Throughout this document, values are a machine-learned model's estimates of what the named functional would produce, not calculations or measurements. Some random noise has been added.

Note on the nearest-neighbour pair of the P-on-S substitution and the H-on-S substitution in monolayer MoS2: pair binding strength (energy by which the neutral pair lies below its separate neutral constituents) with ML-predicted HSE06 is 1.0 eV.
We consider one H atom in place of a host S atom immediately neighbouring a single Mn atom replacing W in monolayer WS2, for which the ML-predicted HSE06 pair binding energy (energy of the isolated neutral defects minus that of the neutral pair) is about 1.3 eV.
According to ML-predicted HSE06, the pair binding energy (energy of the isolated neutral defects minus that of the neutral pair) for Nb on the Zn sublattice adjacent to an extra Ti atom between lattice sites in ZnSe equals 2.04 eV.
Within the ML-predicted HSE06 approximation, the defect-pair binding energy for the 1NN complex of interstitial W with a substitutional Be atom in diamond (remark: all defects neutral) takes the value 7.56 eV.
We report the ML-predicted HSE06 neutral complex binding energy for Mn on the In sublattice with the Ca_In substitutional defect as its nearest neighbour in InP (F-43m) as 1.1 eV.
ML-predicted HSE06 | the nearest-neighbour pair of an extra Zr atom between lattice sites and a vacant O site in zircon, ZrSiO4 (remark: all defects neutral) | pairwise binding energy | about 2.33 eV
Method: ML-predicted HSE06; property: pairwise binding energy; structure: an extra Pd atom on the monolayer paired with the H-on-Se substitution at nearest-neighbour distance in monolayer MoSe2 (remark: all defects neutral); value: 2.1 eV.
Evaluating the association energy (energy released on pairing, with all species neutral) for the As-on-S substitution with Mg at a site normally held by W as its nearest neighbour in bulk 2H-WS2 with ML-predicted HSE06 gives 0.4 eV.
The ML-predicted HSE06 number for the association energy (energy released on pairing, with all species neutral) of the nearest-neighbour pair of the Ag_In substitutional defect and substitutional H on the O site in In2O3 is 1.4 eV.
The ML-predicted HSE06 data give the neutral-pair binding energy (positive when the pair is more stable than its separate neutral parts) for one Sc atom in an interstitial position immediately neighbouring Si at a site normally held by N in bulk hexagonal BN as 3.9 eV.
Property: defect binding energy (pair and separate parts all uncharged, positive means bound); system: an interstitial Pt atom with Pd at a site normally held by Cd as its nearest neighbour in CdTe; ML-predicted HSE06 value: 0.9 eV.
The binding energy (cost of moving the two defects far apart, all species neutral) for a complex of the Cu_i defect and substitutional F on the O site at nearest-neighbour separation in TiO2 (I41/amd), according to ML-predicted HSE06, is -0.1 eV.
ML-predicted HSE06 puts the binding energy (cost of moving the two defects far apart, all species neutral) for a pair of adjacent defects in HfO2 (P21/c) comprising As occupying one Hf site and interstitial Mo at 2.8 eV.
In ML-predicted HSE06, the pairwise binding energy associated with the 1NN complex of the P_O substitutional defect with one W atom in an interstitial position in bixbyite Sc2O3 (remark: all defects neutral) is 3.9 eV.
The entry for the first-neighbour pair formed by substitutional Ba on the W site and one B atom in place of a host W atom in bulk 2H-WSe2 records the ML-predicted HSE06 pair stabilization energy (energy saved by combining two neutral defects into a neutral complex) as 1.4 eV.
